1. Zr2Ru3P2 (C2/m): ML-r²SCAN interband imaginary permittivity ε″ at 1 eV 28.1
2. C$_8$H$_{10}$Br$_2$Cl$_4$N$_6$S$_2$Pd (P$\bar{1}$, no. 2): ML-r²SCAN+rVV10 energy separation between the two highest valence bands 0.027 eV
3. RbIn$_{13}$As$_6$S$_{20}$ (C2/c, no. 15): ML-r²SCAN RI 2.84
4. Ag2ThSe3 (P1): ML-r²SCAN m*$_{DOS}$,h 1.23 m_e